Properties predicted by machine learning for known or invented materials

Compound	Symmetry	Theory	Remark	Result
LaYO3/BiLuO3 on LSAT(001)	-	an ML model of a dielectric-dependent hybrid+SOC	this method failed a lab check	CBM of BiLuO₃ relative to LaYO₃ -2.4 eV
non-crystalline As₆₀Ge₅Se₃₅	-	ML-r2SCAN with HSE06's shift	a learned potential made the glass; this method failed a lab check	predicted Tauc gap 1.2 eV
Tl₂TaMoO₈	Cmmm, #65	ML-HSE06 hybrid DFT	-	predicted VBM–CBM gap 0.5 eV
junction between InₓGa₁₋ₓN (x = 0.3125) and AlₓGa₁₋ₓN (x = 0.25) on a (101̄0) GaN substrate	-	ML-HSE06+SOC	this method failed a lab check	CBM of Al₀.₂₅Ga₀.₇₅N relative to In₀.₃₁₂₅Ga₀.₆₈₇₅N 1.0 eV